Machine-learning estimates, not calculations

## hexagonal VP(10-10) on tetragonal V$_3$S(110)
ML-estimated r2SCAN+rVV10 results
ideal work of separation: 2.95 J m⁻²

## tetragonal BaZrN$_2$(001) on tetragonal BiOCl(001)
ML-estimated r2SCAN+rVV10 results
ideal work of separation: 0.52 J m⁻²